A fitted model's guesses for real and hypothetical materials

Calculations on SiTeS [Ima2] with ML-r2SCAN+rVV10 and r2SCAN yield a maximum TSM electromechanical coupling k² of 1.2 %.
Calculations on the Cu-Cr-Mo compound CuCr2Mo [Immm] with ML-DFT (r2SCAN) yield a ρλ product along the best axis of 11.8 ×10⁻¹⁶ Ω m².
With ML-DFT (r2SCAN), we obtain for As2O6Pt [Pmna] a m*_DOS,h of 6.3 mₑ.
With ML-r2SCAN+rVV10, we obtain for nickel gold antimonide (NiAu2Sb6) [P-31m] a DOS at EF of 0.425 per eV per atom.